Formula, Method, Remark, Result
crystalline V3NbC4 gate electrode on amorphous ZrO2, ML-DFT-r2SCAN, a learned potential made the glass; this method failed a lab check, eWF 4.2 eV
trigonal Si3N4 (10-10) with a Cr (110) overlayer, ML-r2SCAN+rVV10 with HSE06 band edges, this method failed a lab check, n-type Schottky barrier 3.8 eV
"GaAs/Si0.34375Ge0.65625, pseudomorphic on GaP(110)", ML-HSE06 + spin-orbit coupling, this method failed a lab check, ΔE_c (Si0.34375Ge0.65625 relative to GaAs) -0.3 eV
CaB2N2H10 homobilayer, ML-r2SCAN+rVV10, this method failed a lab check, interfacial work of separation 0.28 J/m²